Estimates, from a fitted model

For each compound: ML-estimated C33 [gigapascals]; ML-estimated melting point [kelvins]; ML-estimated Young's modulus [GPa]; ML-estimated thermal conductivity [W/(m K)]; ML-estimated highest phonon frequency [cm⁻¹]
Mg₂Ce = 66 1000 47.8 12.1 243
TbRb₃Se₃ = 41.9 1200 24.6 0.94 186
Mo₅SiO₂ = 398 2000 277 13.1 584
GeGa₂ = 113 460 81 36.3 229
molybdenum dinitride = 830 1900 459 56 962
ZnGaHo = 121 1500 144 21.5 216
YbRbF₄ = 94 1300 66 2.07 457
AlCuLa = 103 1200 79 11.5 260
Zn₂Er = 111 1300 106 22.4 188
CsKSeO4 = 44.3 940 29.4 1.05 912
Sn₂CrH₂ClO₄ = 53 920 45.1 1.62 2120
Zn₄GaScO₇ = 249 2100 150 11.6 657
Co₅SiB₂ = 311 1500 249 16.0 626
Mg₀.₀₅₆Zr₀.₀₅₆Ga₀.₀₈₈₈Al₀.₇₉₉₂N = 324 2200 263 8.9 826
MgP₂ = 86 1300 68 7.2 480
V₃Si₂ = 342 2200 292 9.9 524
Co₂LuB₂C = 327 1900 217 24.0 1123
LaGeAu3 = 151 1300 76 20.6 188
FeC₆ (P6/mmm, #191) = 214 1700 304 52 1450
LaN₂ = 260 1700 165 10.1 1295
GaTl₄LaCa₆O₁₅ = 190 1700 119 1.73 656
MgBrF (P4/nmm, #129) = 48.3 1100 59 3.70 461
Zn₄In₇K₃S₁₆ = 56 1200 43.2 1.51 376
Al0.7Y0.3N = 268 2200 226 6.6 808
Ga₃NbCe = 160 1600 139 8.0 259
BaP = 68 1500 51 1.77 370
BiFe₀.₆Co₀.₄O₃ = 152 1300 96 2.40 685
TaOs2 = 539 3000 366 16.7 225
Ba₂SrB₀.₉Ga₀.₁N₃ = 93 1300 53 1.50 1588
Mg0.056Zr0.0028Hf0.0532Al0.888N = 332 2400 270 10.9 837
LaHS = 128 1900 115 3.14 816
Al₀.₅Sc₀.₅N = 287 2400 281 14.5 741